Estimated by a model fitted to DFT

zinc-blende GaP, F in place of one P atom next to a Ga vacancy by ML-HSE06 (remark: shallow levels aren't counted) -> ε(0/-1) above the valence band maximum 0.65 eV
CaF2, interstitial S atoms carrying total charge -2, fluorite-type by ML-HSE06 -> hopping barrier for long-range diffusion 1.06 eV